Estimated by a model fitted to DFT

| Crystal | Method | Remark | Work of separation [J m⁻²] |
|---|---|---|---|
| tetragonal Nb$_5$Te$_4$ (110) grown on orthorhombic MoGe$_2$ (001) | ML-r2SCAN+rVV10 | - | 1.49 |
| hexagonal Co (0001) grown on rhombohedral Bi (0001) | ML-r2SCAN+rVV10 | - | 1.22 |
| cubic AlP (110) grown on cubic Ag$_2$MoO$_4$ (110) | ML-r2SCAN+rVV10 | - | 1.57 |
| L12 VRh$_3$ (100) grown on rhombohedral Bi$_3$Se$_4$ (0001) | ML-r2SCAN+rVV10 | - | 2.89 |
| P4/mmm FePt(100) on I-42d CuInSe2(103) | ML-r2SCAN+rVV10 | this method failed a lab check: work of separation | 2.22 |
| rhombohedral PtTe (0001) grown on cubic Mo$_3$Si (100) | ML-r2SCAN+rVV10 | - | 2.27 |
| tetragonal AlInP$_2$ (100) [zincblende (110)] grown on orthorhombic InS (100) | ML-r2SCAN+rVV10 | - | 1.05 |
| Ba(110) on Li-ended LiAlO2(101) (γ-LiAlO2 structure) | ML-r2SCAN+rVV10 | this method failed a lab check: a work of adhesion's change between two substrates | 0.57 |